SnSeO4·H2O in C2/c / ML-hybrid DFT (HSE06) / predicted E_gap: 4.38 eV
BiAsSe in C2/m / ML-hybrid DFT (HSE06) / predicted E_gap: 0.00 eV
Ti4SnN2O in P-6m2 / ML-hybrid DFT (HSE06) / predicted E_gap: 0.00 eV
Mg5NiTe6 in P-4m2 / ML-hybrid DFT (HSE06) / predicted E_gap: 1.83 eV